Estimates, from a fitted model

In the case of Cs2Hg2.25Zn0.75Si2S8, the room-temperature ML-estimated bandgap is 1.30 electron volts.
The tabulated ML-estimated thermal conductivity of PrAgSe2 is 0.0144 W/(cm K).
- Ti0.92Nb0.08C: ML-estimated Young's modulus ~ 500 gigapascals
Mn3CoSb2O9 features an ML-estimated elastic constant C11 of 270 gigapascals.